Surrogate-model predictions for materials that may not exist (not first-principles results):

Compound & Space group & Theory & Remark & Highest Γ-point phonon frequency [cm-1] \\
\hline
In$_{5}$P$_{8}$S$_{5}$ & C2 & ML-DFT (r2SCAN) & without LO-TO splitting & 477 \\